Estimated by a model fitted to DFT

formula	space group	system	functional	migration barrier [eV]
Y2O3	Ia-3	Ti migration by the vacancy mechanism, bixbyite, on Y's site, paired with a vacancy of Y, charge -4	ML-predicted r²SCAN	2.56
zinc monoselenide	-	vacancy-assisted diffusion of substitutional Ba on Zn sites, 2- charge state	ML-predicted r²SCAN	1.87
ZrO2	P42/nmc	Bi migration by the interstitial mechanism, tetragonal, charge +1	estimated r²SCAN	1.37
β-trisilicon tetranitride	-	As hopping between interstitial positions, 3+ charge state	ML-estimated r²SCAN	0.26
rhombohedral lithium metatantalate	-	Te hopping between interstitial positions, neutral charge state	estimated r²SCAN	1.07
garnet Y₃Al₅O₁₂	-	Sn hopping between interstitial positions, neutral charge state	surrogate HSE	0.7
bixbyite diindium trioxide	-	vacancy-assisted diffusion of substitutional Ga on In sites, 3- charge state	surrogate HSE	2.03
aluminium	-	vacancy-assisted diffusion of substitutional Ca on Al sites	surrogate r²SCAN	1.24
anatase titanium(IV) oxide	-	F hopping between interstitial positions, 1- charge state	ML-r²SCAN	0.61
ZnTe	F-43m	Ru migration by the interstitial mechanism, zinc-blende, charge +3	estimated r²SCAN	1.09
fluorite-type calcium difluoride	-	vacancy-assisted diffusion of substitutional Sn on Ca sites, neutral charge state	ML-estimated HSE	2.45
zinc-blende ZnS	-	Ni hopping between interstitial positions, 2+ charge state	surrogate r²SCAN	0.62
polar orthorhombic hafnium(IV) oxide	-	Ni hopping between interstitial positions, 1+ charge state	ML-predicted r²SCAN	1.69
TiSi2	Fddd	F migration by the interstitial mechanism, C54	surrogate r²SCAN	0.74
magnesium monoxide	-	Re hopping between interstitial positions, 2+ charge state	ML-HSE	1.51
3C-carborundum	-	vacancy-assisted diffusion of substitutional vanadium on C sites, neutral charge state	ML-HSE	5.12
CoSi2	Fm-3m	Se migration by the vacancy mechanism, fluorite-type, on Si's site, paired with a vacancy of Si	ML-estimated r²SCAN	2.24
NiSi	Pnma	Li migration by the vacancy mechanism, orthorhombic, on Si's site, paired with a vacancy of Si	surrogate r²SCAN	1.77
gallium monophosphide	-	vacancy-assisted diffusion of substitutional As on P sites, 1- charge state	estimated r²SCAN	2.75
hcp titanium	-	vacancy-assisted diffusion of substitutional Hf on Ti sites	surrogate r²SCAN	0.68
corundum aluminum(III) oxide	-	Au hopping between interstitial positions, 3+ charge state	ML-estimated r²SCAN	2.83
bulk 2H-tungsten(IV) selenide	-	Au hopping between interstitial positions, 1- charge state	ML-estimated r²SCAN	1.29
Si	Fd-3m	W migration by the interstitial mechanism, diamond-cubic, charge -1	surrogate r²SCAN	1.51
β-gallium sesquioxide	-	vacancy-assisted diffusion of substitutional As on O sites, 1+ charge state	ML-r²SCAN	2.68